Surrogate-model predictions

## monoclinic HfO$_2$ in P2$_1$/c, Ni$_\text{i}$-Sr$_\text{Hf}$
ML-HSE06 results
remark: shallow levels aren't counted
(0/-) acceptor level above the valence band: 2.76 eV

## 4H-SiC in P63mc, Sb on Si's site next to interstitial N
ML-estimated HSE06 results
remark: shallow levels aren't counted
(+/0) donor level above the valence band: 1.31 eV